Estimated by a model fitted to DFT

According to ML-r2SCAN+rVV10, Pm-3m LuMg(100) on P63/mmc Hf(10-11) has an interfacial work of separation of 2.7 J/m2.

According to ML-r2SCAN+rVV10, silver subfluoride (10-10) on top of YCuO2(10-10) (remark: this method failed a lab check: work of separation) has an interfacial work of separation of 1.2 J/m2.

According to ML-r2SCAN+rVV10, rhombohedral germanium telluride (11-20) on top of gadolinium orthogallate (001) has an interfacial work of separation of 0.6 J/m2.

At the ML-r2SCAN+rVV10 level, I4/mmm BaO2(110) on F-43m AlSb(111)B shows an interfacial work of separation of 1.3 J/m2.

At the ML-r2SCAN+rVV10 level, dicobalt silicide (100) on top of ScNi2(110) shows an interfacial work of separation of 4.8 J/m2.

At the ML-r2SCAN+rVV10 level, strontium peroxide (001) on top of copper niobium sulfide (100) shows an interfacial work of separation of 0.6 J/m2.

At the ML-r2SCAN+rVV10 level, rubidium calcium fluoride (110) on top of calcium telluride (100) shows an interfacial work of separation of 0.9 J/m2.

At the ML-r2SCAN+rVV10 level, Cmcm YGe(001) on R-3m Cs2O(0001) (remark: this method failed a lab check: work of separation) shows an interfacial work of separation of 0.3 J/m2.

According to ML-r2SCAN+rVV10, P-6m2 MoP(10-10) on P6/mmm HfB2(11-20) has an interfacial work of separation of 3 J/m2.

According to ML-r2SCAN+rVV10, zirconium diboride (0001) on top of indium antimonide (111)A (remark: this method failed a lab check: work of separation) has an interfacial work of separation of 2.7 J/m2.

At the ML-r2SCAN+rVV10 level, gold(110) on top of magnesium telluride (10-10) (remark: this method failed a lab check: work of separation) shows an interfacial work of separation of 1.1 J/m2.

At the ML-r2SCAN+rVV10 level, molybdenum monocarbide (10-10) on top of Ta2AlC(0001) shows an interfacial work of separation of 6.1 J/m2.

According to ML-r2SCAN+rVV10, indium monosulfide (101) on top of Li2PdO2(001) has an interfacial work of separation of 0.5 J/m2.

According to ML-r2SCAN+rVV10, P63/mmc Cd(10-10) on Fm-3m LiI(110) (remark: this method failed a lab check: work of separation) has an interfacial work of separation of 0.3 J/m2.

At the ML-r2SCAN+rVV10 level, BaMoO3(100) on top of barium sulfide (100) (remark: this method failed a lab check: work of separation) shows an interfacial work of separation of 0.9 J/m2.

At the ML-r2SCAN+rVV10 level, tantalum tetratelluride (100) on top of ruthenium aluminide (100) shows an interfacial work of separation of 3.4 J/m2.

At the ML-r2SCAN+rVV10 level, Ag(001) on ZnWO4(010) (wolframite structure) (remark: this method failed a lab check: a work of adhesion's change between two substrates) shows an interfacial work of separation of 0.7 J/m2.

At the ML-r2SCAN+rVV10 level, Fm-3m NaI(110) on Fd-3m MgAl2O4(110) shows an interfacial work of separation of 0.6 J/m2.

According to ML-r2SCAN+rVV10, Pm-3m Sr3SnO(100) on P4/mmm CoPt(100) has an interfacial work of separation of 2.8 J/m2.

At the ML-r2SCAN+rVV10 level, Pm-3m ZrRh3(111) on I41/amd YSi2(001) shows an interfacial work of separation of 3.9 J/m2.

According to ML-r2SCAN+rVV10, bismuth trifluoride (010) on top of beryllium oxide (10-10) has an interfacial work of separation of 0.8 J/m2.

At the ML-r2SCAN+rVV10 level, hafnium disilicide (021) on top of copper indium diselenide (101) (remark: this method failed a lab check: work of separation) shows an interfacial work of separation of 1 J/m2.

At the ML-r2SCAN+rVV10 level, tetragonal molybdenum dioxide (001) on top of strontium oxide (100) (remark: this method failed a lab check: work of separation) shows an interfacial work of separation of 1.7 J/m2.

At the ML-r2SCAN+rVV10 level, MgAg(111) on top of sodium(111) shows an interfacial work of separation of 1.2 J/m2.